Task: estimate the ML-hybrid DFT (HSE06) result for Ga<sub>3</sub>TiO<sub>6</sub> (Cmcm).
Answer: predicted band gap 2.04 eV